Machine-learning estimates, not calculations

Within ML-HSE06, a Si atom occupying an As site beside a F atom occupying an As site in zinc-blende GaAs (F-43m) is found to have a pair binding energy for a Fermi level at the valence band's top of 0.65 eV.
A complex of a Ti_Hf substitution and a Fe atom at an interstitial site in monoclinic HfO2 was studied in estimated HSE06, where its binding energy at E_F = mid-gap equals 0.34 eV.
Within surrogate HSE06, the Ca_Al-K_i pair in wurtzite AlN (P63mc) is found to have a binding energy, neutral complex from neutral partners of 5.36 eV.
Within estimated HSE06, a Cl interstitial beside an Al atom occupying a C site in diamond is found to have an energy lowering upon pairing, Al_C(+1) + Cl_i(+1) → Al_C–Cl_i(+2) of 1.82 eV.
Within estimated HSE06, F on O's site next to Mn on Al's site in alpha-Al2O3 (R-3c) is found to have a fixed-charge binding energy (q = 0) of 0.81 eV.
The Be_Ga-O_i pair in crystalline InGaZnO4, with Ga and Zn ordered in rows was studied in ML-predicted HSE06, where its charge-neutral pair binding energy equals 1.19 eV.
Within ML-HSE06, the Ag-on-Si substitution next to substitutional Ga on the Si site in diamond cubic Si (Fd-3m) is found to have a binding energy (Fermi level at the conduction band's bottom) of 0.29 eV.
Interstitial Co next to an extra, interstitial Hf atom in Hf0.5Zr0.5O2 in hafnia's polar orthorhombic form, with Hf and Zr in alternate (001) planes was studied in ML-estimated HSE06, where its pair binding energy (Co_i(-1) + Hf_i(0) → Co_i–Hf_i(-1)) equals 0.95 eV.